# A fitted model's guesses for possibly hypothetical materials (not simulated directly)

an ML model of a dielectric-dependent hybrid + spin-orbit coupling predicts that KₓNa₁₋ₓTaO₃ (x = 0.5)/CaSnO₃ (substrate: NdGaO₃(001)) (remark: this method failed a lab check) has a VBO (K₀.₅Na₀.₅TaO₃ relative to CaSnO₃) of 0.49 eV. ML-r2SCAN with HSE06 band edges gives a Ca₂In contact to InP(110) (remark: this method failed a lab check) an electron Schottky barrier of 0.12 eV. ML-DFT (r2SCAN) gives tetragonal AgZnPb₄(1 0 0) [P4/nbm, No. 125] a specific surface energy of 0.39 J/m². an ML model of the study of adsorption in HSE06 (starting from r2SCAN's structures) gives hexagonal YAu₄Sb₆(202̄1) [P6̄m2, No. 187] an energy of adsorption of CO from the Heyd–Scuseria–Ernzerhof (HSE06) functional of -0.57 eV. ML-r2SCAN+rVV10 predicts that single-layer Bi₂Te₃ on an Os(0001) electrode has a work of adhesion W_adh for rigid separation of 1.92 J/m². ML-r2SCAN+rVV10 with HSE06 band edges gives rhombohedral CuAlO₂(011̄2) covered by cubic CeO₂(111) a VBO (CeO₂ relative to CuAlO₂) of -1.79 eV. ML-r2SCAN with HSE06's shift gives non-crystalline Si₀.₇₅B₀.₂Ti₀.₀₅O₀.₅₁₈N₀.₉₂₁ (remark: a learned potential made the glass; this method failed a lab check) an estimated Tauc gap of 3.66 eV. ML-HSE06 + spin-orbit coupling predicts that ZnS₁₋ₓTeₓ (x = 0.3125)/AlAs₁₋ₓPₓ (x = 0.5) (substrate: AlP(001)) (remark: this method failed a lab check) has a VBO (ZnS₀.₆₈₇₅Te₀.₃₁₂₅ relative to AlAs₀.₅P₀.₅) of 0.21 eV. ML-DFT (r2SCAN) gives the (010) surface of Na3Sb3Te8 [Pccm] an E_vac − E_VBM of 4.74 eV. ML-r2SCAN+rVV10 predicts that monolayer MoS2 on PdTe2 has a work of adhesion W_adh for rigid separation of 0.28 J/m². an ML model of a learned potential predicts that non-crystalline Sb₂₃As₇S₇₀ has a mass density ρ_m of 3.45 g/cm3. ML-DFT (r2SCAN) gives orthorhombic PtAuGa₂ [Imm2, No. 44] a free-carrier plasma frequency of 6.16 eV.